ML estimates for real and hypothetical materials

Within ML-r²SCAN+rVV10, amorphous Hf93Sr7 oxynitride with 10% N (remark: a learned potential made the glass) is found to have a formation energy of -3.5 eV/atom. Within ML-r²SCAN+rVV10, Sr23.6Si15.6Mg3O57.8 glass (remark: a learned potential made the glass) is found to have a formation energy of -3.2 eV/atom. W16.8In13.2O70.1 glass was studied in ML-r²SCAN+rVV10 (remark: a learned potential made the glass), where its formation energy equals -2.1 eV/atom. Within ML-r²SCAN+rVV10, germanium-silicon-selenium glass (33 at.% Ge, 28 at.% Si and 39 at.% Se) (remark: a learned potential made the glass) is found to have a formation energy of -0.1 eV/atom. Ge17.4Nb13.7O68.9 glass was studied in ML-r²SCAN+rVV10 (remark: a learned potential made the glass), where its formation energy equals -2.2 eV/atom. Within ML-r²SCAN+rVV10, gallium-germanium-tellurium-sulfur glass (8 at.% Ga, 58 at.% Ge, 24 at.% Te and 10 at.% S) (remark: a learned potential made the glass) is found to have a formation energy of 0.0 eV/atom. Ge21.3W7.1Zn3.9O67.7 glass was studied in ML-r²SCAN+rVV10 (remark: a learned potential made the glass), where its formation energy equals -1.8 eV/atom. amorphous As72B11Ga11Al6 oxide was studied in ML-r²SCAN+rVV10 (remark: a learned potential made the glass), where its formation energy equals -1.7 eV/atom. Within ML-r²SCAN+rVV10, platinum-silicon-oxygen-hydrogen glass (76 at.% Pt, 3 at.% Si, 11 at.% O and 10 at.% H, ρ = 2.341 g/cm³) (remark: a learned potential made the glass) is found to have a formation energy of -0.2 eV/atom. Within ML-r²SCAN, amorphous Mo86B9Cr5 (remark: a learned potential made the glass) is found to have a formation energy of 0.3 eV/atom. Within ML-r²SCAN+rVV10, melt-quenched amorphous tantalum aluminum oxide (Ta0.58Al0.42O2.08) (remark: a learned potential made the glass) is found to have a formation energy of -3.1 eV/atom. Within ML-r²SCAN+rVV10, tin-germanium-tellurium-sulfur glass (25 at.% Sn, 20 at.% Ge, 5 at.% Te and 50 at.% S) (remark: a learned potential made the glass) is found to have a formation energy of -0.3 eV/atom. Within ML-r²SCAN+rVV10, amorphous Sb45As17Te38 (remark: a learned potential made the glass) is found to have a formation energy of 0.1 eV/atom. Ta12.8Si10.8Al9.2O67.3 glass was studied in ML-r²SCAN+rVV10 (remark: a learned potential made the glass), where its formation energy equals -3.0 eV/atom. amorphous B66C27N7 at 2.525 g/cm³ was studied in ML-r²SCAN+rVV10 (remark: a learned potential made the glass), where its formation energy equals 0.2 eV/atom. Within ML-r²SCAN, glassy zirconium-aluminum-titanium-nickel (33 at.% Zr, 31 at.% Al, 18 at.% Ti and 18 at.% Ni) (remark: a learned potential made the glass) is found to have a formation energy of -0.3 eV/atom. Within ML-r²SCAN+rVV10, amorphous Se68Ca32 oxynitride with 91% N (remark: a learned potential made the glass) is found to have a formation energy of -0.6 eV/atom. Within ML-r²SCAN+rVV10, Si22.3Sr10.9Al4.5O62.3 glass (remark: a learned potential made the glass) is found to have a formation energy of -3.1 eV/atom. Within ML-r²SCAN+rVV10, melt-quenched amorphous tin zinc hafnium oxide (Sn0.47Zn0.34Hf0.19O1.66) (remark: a learned potential made the glass) is found to have a formation energy of -2.1 eV/atom. amorphous Al71Sb21Ti8 oxynitride with 50% N was studied in ML-r²SCAN+rVV10 (remark: a learned potential made the glass), where its formation energy equals -2.0 eV/atom. tungsten-nitrogen glass (48 at.% W and 52 at.% N, ρ = 2.417 g/cm³) was studied in ML-r²SCAN+rVV10 (remark: a learned potential made the glass), where its formation energy equals -0.2 eV/atom. Within ML-r²SCAN+rVV10, germanium-antimony-sulfur glass (17 at.% Ge, 46 at.% Sb and 37 at.% S) (remark: a learned potential made the glass) is found to have a formation energy of -0.1 eV/atom. Ta13.1Ti10.3Zr7.8O68.8 glass was studied in ML-r²SCAN+rVV10 (remark: a learned potential made the glass), where its formation energy equals -3.3 eV/atom. yttrium-silicon-carbon glass (29 at.% Y, 55 at.% Si and 16 at.% C, ρ = 2.098 g/cm³) was studied in ML-r²SCAN+rVV10 (remark: a learned potential made the glass), where its formation energy equals -0.2 eV/atom.